According to ML-r2SCAN+rVV10, C₂H₆N₄O₄PRb (Fdd2, no. 43) has a formation energy of -0.99 eV/atom. At the ML-r2SCAN+rVV10 with HSE06 band edges level, the cubic LaAlO₃(110)/MgO(100) heterointerface shows a valence offset (film less substrate) of -0.89 eV.